Estimated by a model fitted to DFT

Im-3m Fe(100) on P63/mmc InGaO3(0001) | surrogate r2SCAN+rVV10 (remark: this method failed a lab check: work of separation) | work of separation: 1.87 J m⁻²
NaTmS2(10-14) [R-3m] on a BaH2(100) [Pnma] substrate | surrogate r2SCAN+rVV10 | work of separation: 0.91 J m⁻²
P6/mmm YCu5(0001) on P-3m1 BaMg2As2(0001) | surrogate r2SCAN+rVV10 (remark: this method failed a lab check: work of separation) | work of separation: 1.48 J m⁻²
Im-3m Li(110) on Pm-3m ZrRu(100) | surrogate r2SCAN+rVV10 | work of separation: 2.56 J m⁻²
Fm-3m GdSb(100) on I4/mcm Ba3SiO5(001) | surrogate r2SCAN+rVV10 (remark: this method failed a lab check: work of separation) | work of separation: 0.81 J m⁻²
Cu(001)/Si3N4(10−10) (α-silicon nitride structure) | surrogate r2SCAN+rVV10 (remark: this method failed its lab check) | work of separation: 2.25 J m⁻²
RuAl(100) [Pm-3m] on a BaMgF4(010) [Cmc21] substrate | surrogate r2SCAN+rVV10 (remark: this method failed a lab check: work of separation) | work of separation: 0.67 J m⁻²
Zn(0001)/Ti-ended Ti3AlC2(0001) (312 MAX structure) | surrogate r2SCAN+rVV10 (remark: this method has passed no lab check, and failed one on pairs that react) | work of separation: 3.39 J m⁻²